Estimated by a model fitted to DFT

Q: What does ML-r2SCAN give for vacancy-assisted C on O sites (with V_O) carrying total charge -2 in La2O3 [P-3m1] (hexagonal)?
A: The kinetic barrier to long-range diffusion is 2.19 eV.

Q: What does ML-HSE06 give for In at a site normally held by Al paired with the Sc_La substitutional defect at nearest-neighbour distance in rhombohedral LaAlO3 [R-3c] (remark: shallow levels aren't counted)?
A: The depth of the +1/0 level below the CBM is 5.02 eV.

Task: estimate the ML-HSE06 result for titanium in place of one silicon atom beside scandium substituting for silicon in Si2N2O [Cmc21] (remark: shallow levels aren't counted).
Answer: E(-2/-3) − E_VBM 6.55 eV

Q: What does ML-estimated HSE06 give for a Na atom occupying a Ga site beside an Al_Ga substitution in wurtzite GaN?
A: The binding energy at E_F = mid-gap is 0.04 eV.

Q: What does estimated HSE06 give for Sc in place of one Ge atom paired with an Y atom occupying a Ge site in alpha-quartz GeO2 [P3121]?
A: The binding energy (positive if they attract) (Fermi level at mid-gap) is -0.32 eV.

Task: estimate the surrogate HSE06 result for interstitial Hf next to interstitial Li in m-HfO2.
Answer: energy gain upon Hf_i(+3) + Li_i(+1) → Hf_i–Li_i(+4) -0.42 eV

Task: estimate the ML-HSE06 result for the +2 state of Pd on interstitial sites in Si [Fd-3m] (diamond-cubic).
Answer: energy barrier for diffusion (excluding formation) 0.72 eV

Q: What does ML-predicted HSE06 give for the Re_Cd substitutional defect immediately neighbouring a vacancy on the Te sublattice in zinc-blende CdTe?
A: The binding energy for Re_Cd(+1) + v_Te(0) → Re_Cd–v_Te(+1) is 0.33 eV.

Task: estimate the ML-HSE06 result for a single Mn interstitial immediately neighbouring P on the In sublattice in bixbyite In2O3 [Ia-3].
Answer: binding energy (positive if they attract) (P_In(+2) + Mn_i(+1) → P_In–Mn_i(+3)) 0.43 eV

Q: What does ML-HSE06 give for Fe on the Ti site beside a C atom occupying an O site in anatase (TiO2)?
A: The complex binding energy, C_O(-1) + Fe_Ti(-1) → C_O–Fe_Ti(-2) is 0.35 eV.

Q: What does ML-estimated HSE06 give for Li on Al's site next to interstitial C in wurtzite AlN [P63mc] (remark: shallow levels aren't counted)?
A: The ε(+1/0) referenced to the valence band edge is 1.73 eV.

Q: What does ML-HSE06 give for Sb_i, q = +1 in Al2O3 [R-3c] (corundum)?
A: The migration barrier is 2.24 eV.